Properties predicted by machine learning for materials that may not exist (not calculations)

According to ML-r²SCAN+rVV10 with HSE06 band edges, a HfSiS contact to single-layer SnS (remark: this method failed a lab check) has a Φ_Bn of 1.60 eV.